Surrogate-model predictions

1. rhombohedral yttrium oxide fluoride, interstitial palladium (Pdᵢ) diffusion, singly positive: estimated r2SCAN meta-GGA migration barrier 1.65 eV
2. monoclinic gallia, (C_O + Mo_Ga) complex: estimated HSE06 hybrid DFT binding energy Eb for (C_O–Mo_Ga)••• from C_O•• + Mo_Ga• (positive means attraction) -0.03 eV
3. bcc niobium metal, platinum–vacancy pair moving on the niobium sublattice: surrogate r2SCAN meta-GGA migration barrier 1.4 eV
4. rutile titania, interstitial ruthenium (Ruᵢ) diffusion, triply positive: surrogate r2SCAN meta-GGA migration barrier 1.96 eV
5. wurtzite aluminium nitride, (La_Al + Te_N) complex: ML-estimated HSE06 hybrid DFT (remark: shallow levels aren't counted) charge-state transition level (2+/3+) referenced to the VBM 0.65 eV
6. wurtzite ZnO (P63mc), Te on O's site next to interstitial O: ML-estimated HSE06 hybrid DFT (remark: shallow levels aren't counted) charge-state transition level (2+/3+) referenced to the VBM 0.05 eV
7. monoclinic ZrO2 (P21/c), vacancy of O next to interstitial Cu: estimated HSE06 hybrid DFT (remark: shallow levels aren't counted) charge-state transition level (+/3+) referenced to the VBM 3.22 eV
8. diamond-cubic elemental silicon, bismuth–vacancy pair moving on the silicon sublattice, net charge 0: ML-estimated HSE06 hybrid DFT migration barrier 1.99 eV